{"compound": "a-Ge34Se61Te5", "method": "ML-r²SCAN+rVV10", "remark": "a learned potential made the glass", "mass density [g/cm3]": 4.27}
{"compound": "amorphous Ge67Fe15Ti14Sc4 oxide", "method": "ML-r²SCAN+rVV10", "remark": "a learned potential made the glass", "mass density [g/cm3]": 3.91}
{"compound": "a-As24In14Si13Te49", "method": "ML-r²SCAN+rVV10", "remark": "a learned potential made the glass", "mass density [g/cm3]": 5.09}
{"compound": "amorphous Ge46As21Ga5S28", "method": "ML-r²SCAN+rVV10", "remark": "a learned potential made the glass", "mass density [g/cm3]": 4.37}
{"compound": "amorphous 71HfO2-21SiO2-8SrO (mol%)", "method": "ML-r²SCAN+rVV10", "remark": "a learned potential made the glass", "mass density [g/cm3]": 7.50}
{"compound": "amorphous Sb47Se53", "method": "ML-r²SCAN+rVV10", "remark": "a learned potential made the glass", "mass density [g/cm3]": 5.34}
{"compound": "amorphous Ca45Y28Al27 oxynitride with 32% N", "method": "ML-r²SCAN+rVV10", "remark": "a learned potential made the glass", "mass density [g/cm3]": 3.62}
{"compound": "amorphous Mo72Si28 oxide", "method": "ML-r²SCAN+rVV10", "remark": "a learned potential made the glass", "mass density [g/cm3]": 3.97}
{"compound": "amorphous Pb9Te85Se6", "method": "ML-r²SCAN+rVV10", "remark": "a learned potential made the glass", "mass density [g/cm3]": 5.93}
{"compound": "amorphous 70.1ZrO2-16.2Y2O3-13.6Al2O3 (mol%)", "method": "ML-r²SCAN+rVV10", "remark": "a learned potential made the glass", "mass density [g/cm3]": 5.04}
{"compound": "a-Ge14Te78S8", "method": "ML-r²SCAN+rVV10", "remark": "a learned potential made the glass", "mass density [g/cm3]": 5.31}
{"compound": "a-Hf0.72Y0.28O0.873N0.658", "method": "ML-r²SCAN+rVV10", "remark": "a learned potential made the glass", "mass density [g/cm3]": 8.57}
{"compound": "amorphous 47ZrO2-27TeO2-26HfO2 (mol%)", "method": "ML-r²SCAN+rVV10", "remark": "a learned potential made the glass", "mass density [g/cm3]": 6.33}
{"compound": "amorphous 59.2SiO2-22.5B2O3-18.3Al2O3 (mol%)", "method": "ML-r²SCAN+rVV10", "remark": "a learned potential made the glass", "mass density [g/cm3]": 2.22}
{"compound": "W59Si25Nb16 amorphous alloy", "method": "ML-r2SCAN", "remark": "a learned potential made the glass", "mass density [g/cm3]": 13.88}
{"compound": "amorphous 93SiO2-3.7Al2O3-3.2Y2O3 (mol%)", "method": "ML-r²SCAN+rVV10", "remark": "a learned potential made the glass", "mass density [g/cm3]": 2.42}
{"compound": "a-P54B35Co6Hf5", "method": "ML-r2SCAN", "remark": "a learned potential made the glass", "mass density [g/cm3]": 4.68}
{"compound": "amorphous 75CaO-15HfO2-10SiO2 (mol%)", "method": "ML-r²SCAN+rVV10", "remark": "a learned potential made the glass", "mass density [g/cm3]": 3.94}
{"compound": "amorphous Y59Ge31Ca10 oxide", "method": "ML-r²SCAN+rVV10", "remark": "a learned potential made the glass", "mass density [g/cm3]": 4.83}
{"compound": "amorphous 75SiO2-8.7Ta2O5-16.3HfO2 (mol%)", "method": "ML-r²SCAN+rVV10", "remark": "a learned potential made the glass", "mass density [g/cm3]": 3.96}
{"compound": "amorphous N54Al23Sr23 oxide", "method": "ML-r²SCAN+rVV10", "remark": "a learned potential made the glass", "mass density [g/cm3]": 3.63}
{"compound": "amorphous 47.7HfO2-35.5ZrO2-15.2SrO-1.5Nb2O5 (mol%)", "method": "ML-r²SCAN+rVV10", "remark": "a learned potential made the glass", "mass density [g/cm3]": 7.09}
{"compound": "amorphous 59.2ZnO-38.8SnO2-2Ga2O3 (mol%)", "method": "ML-r²SCAN+rVV10", "remark": "a learned potential made the glass", "mass density [g/cm3]": 6.12}
{"compound": "amorphous 37.1Al2O3-48.5TiO2-14.4Ta2O5 (mol%)", "method": "ML-r²SCAN+rVV10", "remark": "a learned potential made the glass", "mass density [g/cm3]": 4.66}